Estimates for ideal, clean interfaces

| Compound | Theory | Remark | Interfacial work of separation [J m⁻²] |
|---|---|---|---|
| Fm-3m RbI(110) on Pnnm CaCl2(110) | ML-estimated r2SCAN+rVV10 | - | 0.3 |
| film of Y (0001) on spinel-structured ZnGa$_{2}$O$_{4}$ (001) | ML-estimated r2SCAN+rVV10 | this method failed a lab check: a work of adhesion's change between two substrates | 2.5 |
| Pm$\bar{3}$m TmMg (100)/I4$_{1}$/a SrZnF$_{4}$ (001) | ML-estimated r2SCAN+rVV10 | this method failed a lab check: work of separation | 2.5 |
| P6$_{3}$/mcm Hf$_{5}$Si$_{3}$ (0001)/R$\bar{3}$m GaGeTe (0001) | ML-estimated r2SCAN+rVV10 | this method failed a lab check: work of separation | 1.8 |
| Pm$\bar{3}$m Ti$_{3}$AlC (100)/Fm$\bar{3}$m PbTe (100) | ML-estimated r2SCAN+rVV10 | this method failed a lab check: work of separation | 1.5 |
| Fm-3m KH(110) on P4/nmm LaSF(001) | ML-estimated r2SCAN+rVV10 | - | 0.5 |
| I4/mcm CuAl$_{2}$ (110)/P$\bar{3}$m1 SrMg$_{2}$N$_{2}$ (0001) | ML-estimated r2SCAN+rVV10 | this method failed a lab check: work of separation | 1.6 |
| P4/mmm CuAu (110)/I4/mmm TiAl$_{3}$ (101) | ML-estimated r2SCAN+rVV10 | - | 3.3 |
| Pm-3m NdCd(110) on Pnma SrCaSn(100) | ML-estimated r2SCAN+rVV10 | this method failed a lab check: work of separation | 1.1 |
| Fm$\bar{3}$m VN (100)/Pm$\bar{3}$m LaPd$_{3}$ (111) | ML-estimated r2SCAN+rVV10 | - | 1.8 |
| P$\bar{3}$m1 PtSe$_{2}$ (0001)/Pm$\bar{3}$m TbMg (100) | ML-estimated r2SCAN+rVV10 | - | 2.8 |
| Ta(110) on BaWO4(001) (scheelite structure) | ML-estimated r2SCAN+rVV10 | this method failed a lab check: a work of adhesion's change between two substrates | 1.7 |
| R$\bar{3}$m RbSmO$_{2}$ (10$\bar{1}$4)/Pm$\bar{3}$m KMgF$_{3}$ (110) | ML-estimated r2SCAN+rVV10 | - | 0.6 |
| Pm$\bar{3}$m FeCo (110)/Fm$\bar{3}$m Co$_{2}$FeAl (100) | ML-estimated r2SCAN+rVV10 | - | 4.4 |
| P6$_{3}$/mmc Be (10$\bar{1}$0)/Pm$\bar{3}$m Cu$_{3}$Au (111) | ML-estimated r2SCAN+rVV10 | - | 3.4 |
| film of Ti (0001) on Li-terminated γ-LiAlO2-structured LiAlO$_{2}$ (101) | ML-estimated r2SCAN+rVV10 | this method failed a lab check: a work of adhesion's change between two substrates | 1.3 |